These notes report only estimates from a machine-learned model of what the named methods would give, not calculations or measurements. Some random noise has been added.

For a system consisting of a single In atom replacing Ca paired with the C_i defect at nearest-neighbour distance in CaF2 (Fm-3m), the ML-predicted HSE06 binding energy (neutral pair relative to its separate neutral parts, positive if bound) is 5.0 eV.
We consider the nearest-neighbour configuration of an interstitial Cr atom and the Mg-on-Ga substitution in GaP (F-43m), for which the ML-predicted HSE06 defect-pair binding energy (all species neutral, positive for attraction) is about 2.4 eV.
[ML-predicted HSE06] The neutral binding energy (referenced to the two isolated neutral defects, positive if pairing is favoured) for Cu substituting for Zr as a nearest neighbour of interstitial H in zircon, ZrSiO4 is 5.3 eV.
The ML-predicted HSE06 value of the neutral-pair binding energy for a single F atom replacing O in the first coordination shell of P on the O sublattice in HfO2 (Pca21) is about 3.1 eV.
Based on ML-predicted HSE06, the binding energy (drop in energy from two distant neutral defects to one neutral pair) for substitutional Hf on the Si site immediately neighbouring interstitial Al in zircon, ZrSiO4 is estimated at 1.76 eV.
Within ML-predicted HSE06, the pair binding energy (neutral charge states, negative if unbound) for a single Pd interstitial next to a single Ti atom replacing Ga in zinc-blende GaSb comes to 1.1 eV.
Property: binding energy (drop in energy from two distant neutral defects to one neutral pair); system: Co substituting for Ti with one H atom in place of a host O atom as its nearest neighbour in rutile TiO2; ML-predicted HSE06 value: 1.0 eV.
In ML-predicted HSE06, the pair binding energy associated with a single Cu interstitial adjacent to Li at an interstitial site in polar orthorhombic HfO2 (remark: all defects neutral) is about 0.94 eV.
Note on Cr substituting for Zr with a single S atom replacing O as its nearest neighbour in ZrO2 (P21/c) (remark: all defects neutral): defect-defect binding energy with ML-predicted HSE06 is about 1.7 eV.
The ML-predicted HSE06 prediction for the binding energy (neutral pair relative to its separate neutral parts, positive if bound) of an extra N atom on the monolayer as a nearest neighbour of substitutional C on the Se site in monolayer WSe2 is 1.9 eV.
Entry for the first-neighbour pair formed by the Ti_i defect and Re on the Zn sublattice in ZnSe (F-43m): ML-predicted HSE06 complex binding energy (sum of the two neutral formation energies minus that of the neutral pair) = 2.23 eV.
As for the nearest-neighbour configuration of one B atom in an interstitial position and one Nb atom in an interstitial position in ZnS, the binding energy (neutral pair relative to its separate neutral parts, positive if bound) with ML-predicted HSE06 comes out at 2.99 eV.
For the complex binding energy (sum of the two neutral formation energies minus that of the neutral pair) for the 1NN complex of Nb occupying one Si site with the Al interstitial in Si3N4, the ML-predicted HSE06 value is 1.2 eV.
With exchange and correlation described by ML-predicted HSE06, the defect-pair binding energy for the Re_Zn substitutional defect and an extra Mn atom between lattice sites on neighbouring sites in zinc-blende ZnTe (remark: all defects neutral) is 2.7 eV.
The ML-predicted HSE06 number for the pairing energy (isolated neutral defects minus neutral pair, positive if bound) of the 1NN complex of the O_i defect with the Al_i defect in ZnSe (F-43m) is 4.2 eV.
Here the pair binding energy (neutral charge states, negative if unbound) for a pair of adjacent defects in bixbyite In2O3 comprising an extra Fe atom between lattice sites and Cr substituting for In is given by ML-predicted HSE06 as 1.10 eV.
